Estimates, from a fitted model

ML-estimated direct band gap [eV]
Cs2NiC2 = 2.16
Cs3Cu2H5Br2F3 = 3.93
Ag6Sn3Pd2S4O23 = 2.86
Li2Ta4O11 = 4.42
CuGaP2S6 = 2.73
Al6Ag4Te11 = 2.12
cubic Cd0.96Ni0.04O (Fm-3m) = 2.14
Cs2AgEr(ClBr2)2 = 4.78